- Nb3Au/Ge (111) Schottky contact: ML-r²SCAN areal energy density of the interface 0.4 J/m2
- amorphous Ga30Si16Se54: ML-r2SCAN+rVV10 (remark: a learned potential made the glass) mass density 4.3 g/cm³
- NP4 (111) surface in #2: ML-r²SCAN surface energy per unit area 0.2 J/m2
- Al3InTe4 in #221: ML-HSEsol ΔH_f -0.2 eV per atom
- β-Al0.5In0.25Ga1.25O3/β-Al1.25In0.25Ga0.5O3 on a (001) β-Al0.75Ga1.25O3 substrate: an ML model of a dielectric-dependent hybrid+SOC (remark: this method failed a lab check) ΔE_c (β-Al1.25In0.25Ga0.5O3 relative to β-Al0.5In0.25Ga1.25O3) 0.5 eV
- monolayer MoSi2N4 on TaS2: ML-r2SCAN+rVV10 unrelaxed work of adhesion 0.3 J/m2
- CsYSc2Fe2O8 in C2/c: ML-r2SCAN+U bulk elastic modulus 92 GPa
- BiAlO3/KNbO3 on a (001) PrScO3 substrate: an ML model of a dielectric-dependent hybrid+SOC (remark: this method failed a lab check) ΔE_c (KNbO3 relative to BiAlO3) -0.2 eV
- CaGeTe2 in Pmn21: ML-r²SCAN hole eff. mass 0.5 m_0
- AgAlSeO in #9, vacancy on the Se sublattice (VSe): ML-DD-RSH-CAM (remark: further charges may be stable) (0/-) CTL above the VBM 2.6 eV
- amorphous Ge29As29S42: ML-r2SCAN+rVV10 (remark: a learned potential made the glass) formation energy -0.1 eV per atom
- MoN on c-BN(001): ML-r2SCAN with HSE06 band edges (remark: this method failed a lab check) n-type Schottky barrier height 3.9 eV
- glassy Ti0.62Si0.38O0.706N0.863: ML-r2SCAN with HSE06's shift (remark: a learned potential made the glass; this method failed a lab check) estimated Tauc gap 3.1 eV
- Sr3VO4F in #140: ML-HSE06 electronic contribution to the dielectric constant 3.5
- MgSc2I6 in #12: ML-r2SCAN+rVV10 (remark: without LO-TO splitting) highest phonon wavenumber at q = 0 (without LO–TO splitting) 252 cm^-1
- CaAlIrO6 in #163: ML-r²SCAN unscreened plasma frequency 1.0 eV
- P in R-3m, dilute Sn solute: ML-r2SCAN+rVV10 E_sol relative to the pure solute element 0.8 eV
- Ni (110)/HgIn (11-20) junction, coincidence cell 4: ML-r2SCAN+rVV10 (remark: this method failed a lab check) ideal work of separation (W_sep) 3.0 J/m2
- Nb3Ca2IrFe3 in #189: ML-r²SCAN unscreened plasma frequency 2.0 eV
- KRb3Ba4Np2O12 in P4/n: ML-r²SCAN electron band mass 20 m_0
- Pt3BiRuSe2 (001) surface in #12: ML-BEEF-vdW, on RPBE's structures H adsorption energy (BEEF-vdW) 0.0 eV
- LiIn (311) surface in #227: ML-r2SCAN+rVV10 work function Φ 3.8 eV
- Hf (0001)–BiOBr monolayer interface: ML-r2SCAN+rVV10 unrelaxed work of adhesion 1.0 J/m2
- RbNa3SbH12S3 in #8: ML-r2SCAN+rVV10 electron band mass 1.0 m_0
- KCaCeAg2F12 in #19: ML-r²SCAN shear modulus 16 GPa
- Cs5Te3 in #87: ML-r²SCAN hole eff. mass 4 m_0
- ZnScN in #11: ML-r²SCAN shear modulus 59 GPa
- CuTe2 in bilayer form: ML-r2SCAN+rVV10 (remark: this method failed a lab check) work of adhesion (W_ad) 0.49 J/m2
- LiCu3Zr2O6 in P2/m, (001) surface: ML-r²SCAN adsorption energy E_ads of H at the r2SCAN level 0.8 eV
- Li4BaO3 in R-3m, (10-14) surface: ML-r²SCAN surface energy per unit area 0.5 J/m2
- amorphous Fe51Co37B7Al5: ML-r²SCAN (remark: a learned potential made the glass; the modulus is about 15% above a fully relaxed glass's) Young's modulus E 155 GPa
- La4YZr16N6O5 in Fm-3m: ML-r²SCAN shear modulus 80 GPa